# Machine-learning estimates for real and hypothetical materials

At the ML-DFT-r2SCAN level, Fe at infinite dilution in Zr [P6/mmm] shows a heat of solution from its element of 1.0 eV.

According to ML-DFT-r2SCAN, amorphous Si66Al28Sc6 oxynitride with 14% N (remark: a learned potential made the glass) has an estimated gap with tail states of 3.6 eV.

At the ML model of a dielectric-dependent hybrid with spin–orbit coupling level, β-In0.25Ga1.75O3/β-Al0.25In0.25Ga1.5O3 on β-Al0.25Ga1.75O3(010) (remark: this method failed a lab check) shows a hole barrier from the first layer into the second of 0.0 eV.

According to ML-r²SCAN+rVV10, amorphous Mn–N–O (37 at.% Mn, 49 at.% N and 14 at.% O, ρ = 1.925 g/cm³) (remark: a learned potential made the glass) has a Young's modulus of 88 GPa.

According to ML-r²SCAN+rVV10, Ag2GaSe3 [Cc] has a shear modulus of 10 GPa.

According to ML-r²SCAN+rVV10, a (010)-oriented surface of Y₂Bi₂SbC₅ [Pc] has a work function of 3.9 eV.

According to ML-DFT-r2SCAN, Y₃Ta₄GaPd₉O₃₀ [Cm] has a bulk modulus of 179 GPa.

According to ML-r²SCAN with HSE06's shift, amorphous Ge–Te–Se (12 at.% Ge, 84 at.% Te and 4 at.% Se) (remark: a learned potential made the glass; this method failed a lab check) has an estimated Tauc gap of 0.6 eV.